# A fitted model's guesses for known or invented materials

- Pt₅Ga₃/β-Ga₂O₃(2̄01) interface: ML-r2SCAN with HSE06 band edges (remark: this method failed a lab check) hole barrier 3.53 eV
- C12H14FeN2O2S2 [P-1]: ML-r2SCAN+rVV10 shifted to the HSE06 gap onset of direct absorption at 10 per μm 4.33 eV
- Mo4Ir13Pd6W [Pmmm]: ML-r2SCAN meta-GGA elastic constant (C33) 488 GPa
- K5V2S13 [P1]: ML-r2SCAN with spin–orbit coupling r2SCAN gap with the coupling 1.25 eV
- Al₃F₁₇MnPPt [I4/mcm]: ML-r2SCAN+rVV10 estimated least direct gap slope with log volume -1.81 eV
- Au₁₄BiMg [P4/mmm]: ML-r2SCAN meta-GGA colour CIELAB (L*) 85.3
- ZrCaZn2 [Pmmn]: ML-r2SCAN meta-GGA resistivity times mean free path along best axis 19.8 ×10⁻¹⁶ Ω m²
- amorphous Zr55Ti45: ML-r2SCAN meta-GGA (remark: a learned potential made the glass) mean coordination 12.1
- orthorhombic Ag₃Sn(100)/cubic FeRh(100), fit 4: ML-r2SCAN+rVV10 shortest distance across 2.66 Å
- HfCr4Rh5 [P4/mmm]: ML-r2SCAN meta-GGA reflectance (450 nm) 54.4 %
- AgNaS [Pnma]: ML-r2SCAN meta-GGA vibrational free energy (200 K) -5.8 meV/atom
- Cu₃N₉Na₆O₃₂Rb₆ [P2₁/c]: ML-r2SCAN+U birefringence at 589 nm 0.079